Estimated by a model fitted to DFT

## hexagonal MgTe (11-20) on orthorhombic BiF3 (101)
estimated r²SCAN+rVV10 results
work of separation: 0.84 J/m²